# Neural-network predictions for known or invented materials (not first-principles results)

ML-r2SCAN+rVV10 gives cubic copper(110) deposited on trigonal Ge$_{2}$As$_{2}$Te$_{5}$(0001) (remark: this method failed a lab check) a work of separation of 1.39 J/m².
ML-DFT (r2SCAN) predicts that orthorhombic Pt$_{2}$Co$_{6}$Fe$_{12}$Zn$_{3}$Ti$_{12}$ (Pmmm, #47) has a plasma frequency of 2.70 eV.
ML-DFT (r2SCAN) predicts that the crystalline Rh$_{3}$WC$_{4}$/a-ZrO$_{2}$ interface, with 7 interfacial O atoms per nm² (remark: a learned potential made the glass; this method failed a lab check) has an effective work function of 4.60 eV.
an ML model of the study of adsorption in HSE06 (starting from r2SCAN's structures) gives the (10-1) surface of K4OsO4 (C2/m) an adsorption energy of CO by HSE06 of -0.87 eV.
ML-r2SCAN+rVV10 predicts that amorphous In78Ni22 oxide (remark: a learned potential made the glass) has a formation energy of -1.73 eV/atom.
an ML model of a learned potential predicts that SiO$_{2}$-Al$_{2}$O$_{3}$-Ta$_{2}$O$_{5}$ glass (molar ratio 91.3:5.4:3.3) has a density of 2.51 g/cm³.
ML-hybrid DFT (HSE06) gives monoclinic Ba$_{2}$W (C2/m, #12) a predicted band gap of 0.00 eV.
ML-DFT (r2SCAN) predicts that cubic GeV$_{4}$S$_{8}$ has an electronic permittivity by r2SCAN of 11.2.
ML-hybrid DFT (HSE06) predicts that cubic RhAgK$_{2}$F$_{6}$ (Fm$\bar{3}$m, #225) has a predicted band gap of 3.71 eV.
ML-DFT (r2SCAN) gives the (001) face of monoclinic Ba$_{4}$O$_{7}$ (C2/m, #12) an ionization energy of 4.37 eV.
ML-DFT (r2SCAN) gives Li2SrSiSe4 (I-42m) (temperature: 300) a mean lattice thermal conductivity with one isotope of each element at 300 K by the Boltzmann equation in r2SCAN of 2.58 W/(m K).
ML-r2SCAN+rVV10 with HSE06 band edges gives a cubic sodium sulfide (111)/cubic DyNiSb(110) heterostructure (remark: 4f levels left out) a valence offset (film less substrate) of -3.04 eV.
ML-DFT (r2SCAN) gives the (001) face of monoclinic AlNb$_{2}$Hf (P2$_{1}$/m, #11) a work function of 4.06 eV.
ML-HSE06+SOC gives In0.625Ga0.375As0.9375P0.0625/In0.5625Ga0.4375As on InP(001) (remark: this method failed a lab check) an electron barrier from the first layer into the second of 0.02 eV.
ML-r2SCAN+rVV10 gives Te$_{90}$Sn$_{6}$Se$_{4}$ glass (remark: a learned potential made the glass) a formation energy of 0.08 eV/atom.
ML-r2SCAN+rVV10 with HSE06 band edges gives a film of hexagonal Ti$_{2}$AlN(10$\bar{1}$0) on cubic boron arsenide (111)B (remark: this method failed a lab check) an electron barrier of 1.23 eV.
ML-DFT (r2SCAN) predicts that the ($\bar{1}$11) face of triclinic HfIn$_{2}$O$_{5}$ (P$\bar{1}$, #2) has an ionization energy of 6.63 eV.
ML-r2SCAN with HSE06 band edges gives a zirconium trialuminide/3C-SiC(110) stack (remark: this method failed a lab check) an electron barrier of 0.64 eV.
ML-r2SCAN+rVV10 gives Y$_{2}$O$_{3}$–TiO$_{2}$ glass (39.9 mol% Y$_{2}$O$_{3}$, 60.1 mol% TiO$_{2}$) (remark: a learned potential made the glass) a Young's modulus of 118 GPa.
ML-PBEsol+SOC gives tetragonal SnZr$_{2}$GeTe$_{8}$ (P4/nmm, #129) a phonon-limited resistivity at 300 K of 64 μΩ cm.
ML-DFT (r2SCAN) predicts that an amorphous SiO$_{2}$/HfO$_{2}$ stack with an oxide layer whose cations are 50% tantalum and 50% holmium (remark: a learned potential made the glass; this method failed a lab check; the HfO2 is largely crystalline) has a threshold shift of -0.149 V.
ML-r2SCAN+rVV10 gives the (211) face of cubic VSrO$_{3}$ (Pm$\bar{3}$m, #221) a surface energy of 1.33 J/m².
ML-DFT (r2SCAN) predicts that the (110) face of orthorhombic Au$_{2}$Hg$_{5}$La$_{2}$Sr$_{3}$ (Pmm2, #25) has a work function of 3.12 eV.
ML-DFT (r2SCAN) gives orthorhombic Zn$_{2}$LiBTe$_{4}$ (Pna2$_{1}$, #33) an electron effective mass of 0.64 electron masses.